ML estimates (not first-principles results).

When a film of SiGe(110) [F-43m] on ZnTe(110) [F-43m] is calculated with ML-r²SCAN+rVV10 (remark: this method failed a lab check), the W_sep is 1.19 J/m2.
We ran ML-r²SCAN+rVV10 on a film of TaAs(001) [I41md] on AgAlSe2(110) [I-42d] (remark: this method failed a lab check) and found that its W_sep is 2.44 J/m2.
When a film of HfSiS(001) [P4/nmm] on ThOS(001) [P4/nmm] is calculated with ML-r²SCAN+rVV10 (remark: this method failed a lab check), the W_sep is 0.45 J/m2.
We ran ML-r²SCAN+rVV10 on a film of YGe3(010) [Cmcm] on AgCuS(010) [Cmcm] (remark: this method failed a lab check) and found that its W_sep is 2.07 J/m2.
When a film of Pt3Si(10-1) [C2/m] on BaS(100) [Fm-3m] is calculated with ML-r²SCAN+rVV10 (remark: this method failed a lab check), the W_sep is 1.16 J/m2.
When a film of TaP(103) [I41md] on CuAlO2(01-12) [R-3m] is calculated with ML-r²SCAN+rVV10 (remark: this method failed a lab check), the W_sep is 0.96 J/m2.
We ran ML-r²SCAN+rVV10 on a film of BaS(100) [Fm-3m] on CuAlO2(01-12) [R-3m] (remark: this method failed a lab check) and found that its W_sep is 0.58 J/m2.
We ran ML-r²SCAN+rVV10 on a film of Cu3Sn(100) [Pmmn] on B4C(010) [Cm] (remark: this method failed a lab check) and found that its W_sep is 2.91 J/m2.
When R-3m SmSI(0001) on P63mc ZnO(11-20) is calculated with ML-r²SCAN+rVV10 (remark: this method failed a lab check), the W_sep is 0.31 J/m2.
When a film of PdTe2(0001) [P-3m1] on PbBr2(001) [Pnma] is calculated with ML-r²SCAN+rVV10 (remark: this method failed a lab check), the W_sep is 0.30 J/m2.
When a film of CaHI(001) [P4/nmm] on CdSe(0001)A [P63mc] is calculated with ML-r²SCAN+rVV10 (remark: this method failed a lab check), the W_sep is 0.25 J/m2.
When R-3m NaInS2(10-14) on Cm ScAl3N4(010) [wurtzite (11-20)] is calculated with ML-r²SCAN+rVV10 (remark: this method failed a lab check), the W_sep is 1.12 J/m2.
We ran ML-r²SCAN+rVV10 on Fm-3m Li2O(111) on Fm-3m CoO(100) (remark: this method failed a lab check) and found that its W_sep is 0.99 J/m2.
We ran ML-r²SCAN+rVV10 on a film of ZnGeAs2(110) [I-42d] on CdSe(110) [F-43m] (remark: this method failed a lab check) and found that its W_sep is 0.77 J/m2.
We ran ML-r²SCAN+rVV10 on a film of GaGeTe(0001) [R-3m] on TaRu(101) [P4/mmm] (remark: this method failed a lab check) and found that its W_sep is 1.29 J/m2.
When a film of Fe(110) [Im-3m] on RbF(100) [Fm-3m] is calculated with ML-r²SCAN+rVV10 (remark: this method failed a lab check), the W_sep is 0.41 J/m2.